67SiO2–19SrO–14MgO glass (mol%) / ML-r2SCAN with HSE06's shift (remark: a learned potential made the glass; this method failed a lab check) / predicted optical gap E_opt from Tauc extrapolation: 6.38 eV